Surrogate-model predictions

ML-estimated r2SCAN gives P atom at an interstitial site [+3] in AlN [P63mc] (wurtzite) an energy barrier for diffusion (excluding formation) of 1.55 eV.
ML-predicted HSE06 hybrid DFT predicts that a complex of an interstitial vanadium atom and In-site Ca in bixbyite In2O3 [No. 206] has a pair binding energy (> 0 is attractive) for Ca_In (q = -1) + vanadium_i (q = +2) ⇌ (Ca_In–vanadium_i) (q = +1) of 1.19 eV.
ML-estimated HSE06 gives a nearest-neighbor pair of an Y_Si substitution and Re replacing a Si atom in α-quartz SiO2 an energy gain upon Re_Si(+2) + Y_Si(0) → Re_Si–Y_Si(+2) of 1.91 eV.
ML-estimated HSE06 predicts that a complex of substitutional boron on the carbon sublattice and nitrogen substituting for silicon in 4H-SiC [P63mc] (remark: shallow levels aren't counted) has a 0/-1 thermodynamic level (from VBM) of 2.71 eV.
ML-estimated HSE06 gives a nearest-neighbor pair of an iron interstitial and tantalum in place of one hafnium atom in HfZrO4 [Pc] (an ordered alloy) (remark: shallow levels aren't counted) a transition level below conduction band (-1/-3) of 0.52 eV.
ML-HSE06 predicts that the Ca_Ga-I_O complex in β-Ga2O3 (remark: shallow levels aren't counted) has a +1/0 thermodynamic level (from VBM) of 1.13 eV.
ML-HSE06 predicts that Ba at a Zr site next to Ti substituting for Zr in monoclinic ZrO2 has a Fermi-level-dependent binding energy at the conduction band's bottom of -0.1 eV.
estimated HSE06 gives substitutional Mg on the Zn site and an empty Te lattice site side by side in zinc-blende ZnTe a binding energy with the Fermi level at the conduction band's bottom of 0.35 eV.
ML-estimated HSE06 gives Ru_i^+2 in BAs (zinc-blende) a kinetic barrier to long-range diffusion of 2.6 eV.
ML-predicted HSE06 gives the first-neighbour pair formed by Ta occupying one In site and Be on the Ga sublattice in CuAu-type InGaAs2 (an ordered alloy) a neutral complex dissociation energy of 0.88 eV.
estimated r2SCAN gives interstitially diffusing Co, q = +3 in Sc2O3 [Ia-3] (bixbyite) an activation energy for migration of 2.06 eV.
estimated HSE06 gives a vanadium interstitial defect paired with Sn substituting for Ge in zinc-blende Si0.5Ge0.5 (long-range-ordered alloy) an E_b (energy released on pairing) for p-type limit, E_F = E_v of 0.14 eV.
ML-predicted r2SCAN predicts that vacancy-mediated Cu diffusion in C [Fd-3m] (diamond-cubic, on C's site, paired with a vacancy of C, charge +1) has a migration barrier of 6.67 eV.
estimated HSE06 gives the F_N-V_N pair in BN [F-43m] a complex binding energy for total charge +2 of 0.05 eV.
estimated r2SCAN predicts that interstitially diffusing Co, q = 0 in bixbyite Y2O3 has an energy barrier for diffusion (excluding formation) of 0.86 eV.
surrogate hybrid DFT (HSE06) gives S on As's site next to interstitial vanadium (V, which isn't a vacancy) in zinc-blende GaAs [F-43m] a pairing energy (isolated defects minus complex) for (S(As)-vanadiumᵢ)⁰ formed from S(As)⁺ + vanadiumᵢ⁰ + e⁻ of 0.45 eV.
ML-estimated HSE06 predicts that an Y atom occupying a Be site beside a P atom occupying an O site in wurtzite BeO has a binding energy in the neutral charge state of 6.34 eV.
ML-estimated HSE06 predicts that the nearest-neighbour configuration of a vacancy left by a missing Zn atom and substitutional I on the O site in wurtzite ZnO has a binding energy for I_O(+1) + v_Zn(0) → I_O–v_Zn(+1) of 3.47 eV.
ML-estimated HSE06 gives cadmium at a germanium site next to a nitrogen atom at an interstitial site in tetragonal GeO2 a binding energy at E_F = the valence band's top of 1.14 eV.
ML-HSE06 predicts that As(O) diffusing via V(O) carrying total charge -1 in MgO [Fm-3m] (rock-salt) has a migration barrier of 4.84 eV.
ML-r2SCAN predicts that Te migration by the vacancy mechanism in La2O3 [P-3m1] (hexagonal, on O's site, paired with a vacancy of O, charge +2) has a migration barrier of 2.29 eV.
estimated HSE06 gives a K atom at an interstitial site beside Ga at a Si site in c-Si a charge-neutral pair binding energy of 1.74 eV.
ML-estimated r2SCAN predicts that Ni_Si + V_Si complex in C54 TiSi2 has a migration barrier of 1.11 eV.
ML-estimated HSE06 predicts that the Mo_La-N_O pair in rhombohedral LaAlO3 (remark: shallow levels aren't counted) has a location of ε(-1/-2) above the valence band edge of 4.8 eV.